Machine-learning estimates, not calculations

Calculations on Ta2B(101) (I4/mcm) deposited on Ga(100) (Cmce) with ML-r2SCAN+rVV10 yield a work of interfacial separation of 3.54 J/m². Calculations on Nb(100) (Im-3m) deposited on BaTiO3(100) (P4mm) with ML-r2SCAN+rVV10 (remark: this method failed a lab check: work of separation) yield a work of interfacial separation of 2.93 J/m². With ML-r2SCAN+rVV10, we obtain for Fddd Sc2Se3(001) on Fm-3m Mg2Si(110) a work of interfacial separation of 0.79 J/m². Calculations on Ag3Sn(001) (Pmmn) deposited on Cd(10-11) (P63/mmc) with ML-r2SCAN+rVV10 yield a work of interfacial separation of 1.43 J/m². Calculations on La(100) (Fm-3m) deposited on BaAg5(11-21) (P6/mmm) with ML-r2SCAN+rVV10 yield a work of interfacial separation of 1.84 J/m². Calculations on CrO2(110) (P42/mnm) deposited on Ag2BaGeS4(100) (I-42m) with ML-r2SCAN+rVV10 (remark: this method failed a lab check: work of separation) yield a work of interfacial separation of 0.6 J/m². Calculations on Fm-3m Rh(110) on Fm-3m NaF(100) with ML-r2SCAN+rVV10 (remark: this method failed a lab check: work of separation) yield a work of interfacial separation of 0.47 J/m². With ML-r2SCAN+rVV10, we obtain for the Nb(110)–wurtzite-structured ZnO(11−20) interface (remark: this method failed a lab check: a work of adhesion's change between two substrates) a work of separation (WoS) of 2.54 J/m². With ML-r2SCAN+rVV10, we obtain for Fm-3m Au(110) on I4/mmm In(101) a work of interfacial separation of 2.11 J/m². Calculations on Cr3C2(100) (Pnma) deposited on ScF3(100) (Pm-3m) with ML-r2SCAN+rVV10 (remark: this method failed a lab check: work of separation) yield a work of interfacial separation of 0.91 J/m². Calculations on Ta2C(0001) (P-3m1) deposited on BaI2(001) (Pnma) with ML-r2SCAN+rVV10 (remark: this method failed a lab check: work of separation) yield a work of interfacial separation of 0.91 J/m². Calculations on the Sc(0001)–C40-structured NbSi2(11−21) interface with ML-r2SCAN+rVV10 (remark: this method has passed no lab check, and failed one on pairs that react) yield a work of separation (WoS) of 3.79 J/m². With ML-r2SCAN+rVV10, we obtain for Fm-3m YSb(100) on Fm-3m PbS(100) (remark: this method failed a lab check: work of separation) a work of interfacial separation of 1.21 J/m². Calculations on P6/mmm YSi2(10-10) on Fm-3m KI(100) with ML-r2SCAN+rVV10 (remark: this method failed a lab check: work of separation) yield a work of interfacial separation of 0.28 J/m². With ML-r2SCAN+rVV10, we obtain for Fm-3m ZrN(100) on I4/m Nb4N5(001) a work of interfacial separation of 2.63 J/m². Calculations on ZnAs2(100) (P21/c) deposited on AlAs(100) (F-43m) with ML-r2SCAN+rVV10 yield a work of interfacial separation of 1.06 J/m². With ML-r2SCAN+rVV10, we obtain for BaZnOS(010) (Cmcm) deposited on AlSb(100) (F-43m) a work of interfacial separation of 0.77 J/m². Calculations on Pmn21 Cu2MgSiSe4(010) on Pmn21 Ag3PS4(010) with ML-r2SCAN+rVV10 yield a work of interfacial separation of 0.69 J/m². With ML-r2SCAN+rVV10, we obtain for HfSi(001) (Pnma) deposited on CuAl2(211) (I4/mcm) a work of interfacial separation of 2.67 J/m². With ML-r2SCAN+rVV10, we obtain for Ag2F(01-11) (P-3m1) deposited on Cu2SiSe3(010) (Cc) (remark: this method failed a lab check: work of separation) a work of interfacial separation of 0.9 J/m². With ML-r2SCAN+rVV10, we obtain for SrMg(110) (Pm-3m) deposited on YAg(100) (Pm-3m) a work of interfacial separation of 1.7 J/m². Calculations on Ta3AlC2(0001) (P63/mmc) deposited on Pm(0001) (P63/mmc) with ML-r2SCAN+rVV10 yield a work of interfacial separation of 3.3 J/m². With ML-r2SCAN+rVV10, we obtain for P6/mmm ThNi2(10-11) on Fm-3m Rb2Te(111) (remark: this method failed a lab check: work of separation) a work of interfacial separation of 0.54 J/m². Calculations on NiS(02-21) (R3m) deposited on BaSnO3(110) (Pm-3m) with ML-r2SCAN+rVV10 (remark: this method failed a lab check: work of separation) yield a work of interfacial separation of 1.22 J/m².